A machine-learned model estimated all of the following values to approximate the stated functional; they are not calculations or measurements. Some random noise has been added.

The ML-HSE06 functional places the complex binding energy (sum of the two neutral formation energies minus that of the neutral pair) for the nearest-neighbour configuration of a substitutional Te atom and Zr at an interstitial site in Ge (Fd-3m) at about 1.18 eV.
Checked the ML-HSE06 interstitial trapping energy for the defect in silicon made by adding interstitial Fe to a vacancy whose nearest neighbours include two Zn (remark: all defects neutral) and got 2.1 eV.
The ML-r2SCAN result for the interface segregation energy (lowest-energy interface site minus semiconductor bulk site) of the Te-on-Si substitution at the Si(111) face beneath a layer of Ir2Si (remark: an idealized interface) is -1.9 eV.
[ML-HSE06] The pair stabilization energy (energy saved by combining two neutral defects into a neutral complex) for ZnS (F-43m) with substitutional Cr on the Zn site sitting right next to the Ti_i defect is about 2.52 eV.
With exchange and correlation described by ML-r2SCAN, the bulk-to-interface transfer energy (dopant energy at the best interface site minus that in the semiconductor) for the ScCu/Si(001) heterointerface hosting a single Sb atom replacing Si (remark: an idealized interface) is about -0.76 eV.
The pairing energy (isolated neutral defects minus neutral pair, positive if bound) for a single Sb atom replacing F in the first coordination shell of the Ta_Ca substitutional defect in CaF2 (Fm-3m), according to ML-HSE06, is 4.9 eV.
The ML-r2SCAN functional places the separation energy per unit area (after relaxation, impurity kept on the side that minimizes the energy) for the In(101)/SrO(001) (rock salt structure) boundary decorated with a sheet density of 4.2e14 Al atoms per cm² (remark: not checked against measurements) at 1.10 J/m².
The total complex binding energy (summed formation energies of the neutral constituents minus that of the neutral cluster) obtained with ML-HSE06 for a vacant site bordered by two C and one Zn in substitutional positions in Ge is about 1.2 eV.
The best-site segregation energy (interface minus semiconductor interior) obtained with ML-r2SCAN for one S atom in an interstitial position at an interface site in the HfZn2 (relaxed from COD 7221109)/Si(110) stack (remark: an idealized interface) is about -3.48 eV.
Turning to NiGe(011) (MnP structure) covered first with a sheet density of 8.4e14 S atoms per cm² and then with Au(111) (remark: not checked against measurements), the ML-r2SCAN impurity-modified work of separation amounts to about 0.1 J/m².
The entry for the Pt interstitial next to P at a site normally held by O in ZrO2 records the ML-HSE06 neutral-state binding energy as 3.80 eV.
For the nearest-neighbour pair of Pd on the Si sublattice and Pd substituting for Si in SiGe, the ML-HSE06 binding energy (cost of moving the two defects far apart, all species neutral) is about 0.22 eV.
Entry for TiC on Ge(111) with an extra Ni atom between lattice sites at the interface (remark: an idealized interface): ML-r2SCAN interface segregation energy = -1.32 eV.
The ML-r2SCAN relaxed separation work (lower of the values for leaving the impurity on the film or on the substrate) for an interface holding 3.8e14 S atoms per square centimetre between W(110) and TiC(110) (rock salt structure) (remark: not checked against measurements) is 2.5 J/m².
The relaxed work of separation (cost per unit area of detaching the film, with the impurity on the more favourable face) for the In(101)/HfC(001) (rock salt structure) boundary decorated with Al at a coverage of 1.25 ML (remark: not checked against measurements), according to ML-r2SCAN, is 1.07 J/m2.
Result for the nearest-neighbour pair of Sc occupying one Sn site and a single O vacancy in SnO (P4/nmm), ML-HSE06 level, neutral complex binding energy: 0.0 eV.
